C19H17NS2(10-1) [P-1] by ML-r2SCAN → ionization energy 4.8 eV
Pb(111) on α-silicon nitride-type Si3N4(10−10) by ML-r2SCAN+rVV10 with HSE06 band edges → n-type Schottky barrier 4.1 eV
ordered ZnTe0.25Se0.75 [P-43m], Se_i migration, path: the easiest by ML-r2SCAN+rVV10 on a learned potential's paths → migration energy 0.5 eV
Bi4Te3O3 [R3m] by ML-r2SCAN+D4 → enthalpy of formation -0.7 eV per atom